Estimated by a model fitted to DFT

Crystal  Space group  System  Functional  Remark  Result
rutile TiO2  P42/mnm  Sn on Ti's site next to interstitial N  ML-predicted HSE06  shallow levels aren't counted  (+2/+1) double donor level above the valence band 1.52 eV
BN  F-43m  Y on B's site next to interstitial Li  ML-estimated HSE06  shallow levels aren't counted  (+1/-1) transition level above the valence band 5.17 eV
HfZrO4  Pc  defect pair of an yttrium atom occupying a zirconium lattice site and a zinc atom occupying a zirconium lattice site, alloy in an ordered configuration  ML-HSE06  shallow levels aren't counted  (+1/0) donor level above the valence band 0.63 eV
InGaZnO4  P2/m  defect pair of a sodium atom occupying a gallium lattice site and a niobium atom occupying a zinc lattice site, alloy in an ordered configuration  ML-estimated HSE06  shallow levels aren't counted  (+2/+1) double donor level above the valence band 0.19 eV
β-Si3N4  -  defect pair of an indium atom occupying a silicon lattice site and a phosphorus atom occupying a silicon lattice site  estimated HSE06  shallow levels aren't counted  (+1/0) donor level above the valence band 0.02 eV
wurtzite AlN  -  defect pair of a sulfur atom occupying a nitrogen lattice site and the manganese interstitial  ML-estimated HSE06  shallow levels aren't counted  (+3/+2) triple donor level above the valence band 1.31 eV
molybdenite (MoS2)  P6_3/mmc  defect pair of a silver atom occupying a molybdenum lattice site and an oxygen atom occupying a sulfur lattice site  estimated HSE06  shallow levels aren't counted  (-1/-2) double acceptor level above the valence band 0.94 eV
θ-Al2O3  C2/m  defect pair of a sodium atom occupying an aluminum lattice site and the cobalt interstitial  estimated HSE06  shallow levels aren't counted  (+2/+1) double donor level above the valence band 0.18 eV
baddeleyite-type HfO2  -  defect pair of a sulfur atom occupying an oxygen lattice site and the beryllium interstitial  estimated HSE06  shallow levels aren't counted  (+8/+6) transition level above the valence band 0.66 eV
fluorite CaF2  -  defect pair of a sulfur atom occupying a fluorine lattice site and the vanadium interstitial  ML-predicted HSE06  shallow levels aren't counted  (+3/+2) triple donor level above the valence band 2.58 eV
quartz (SiO2)  P3_221  defect pair of a carbon atom occupying an oxygen lattice site and a potassium atom occupying a silicon lattice site  ML-predicted HSE06  shallow levels aren't counted  (+1/-1) transition level above the valence band 3.64 eV
α-BeO  -  defect pair of a sodium atom occupying a beryllium lattice site and the fluorine interstitial  ML-predicted HSE06  shallow levels aren't counted  (-2/-4) transition level above the valence band 9.25 eV
hexagonal La2O3  -  defect pair of a carbon atom occupying an oxygen lattice site and a carbon atom occupying an oxygen lattice site  ML-predicted HSE06  shallow levels aren't counted  (+4/+2) transition level above the valence band 2.42 eV
tetragonal SrTiO3  -  defect pair of a barium atom occupying a strontium lattice site and a magnesium atom occupying a titanium lattice site  ML-predicted HSE06  shallow levels aren't counted  (0/-2) transition level above the valence band 0.76 eV
diamond cubic Si  -  defect pair of the copper interstitial and the lithium interstitial  ML-estimated HSE06  shallow levels aren't counted  (+1/0) donor level above the valence band 0.93 eV
hafnon (HfSiO4)  -  defect pair of a manganese atom occupying a silicon lattice site and an oxygen vacancy  ML-HSE06  shallow levels aren't counted  (+1/0) donor level above the valence band 3.16 eV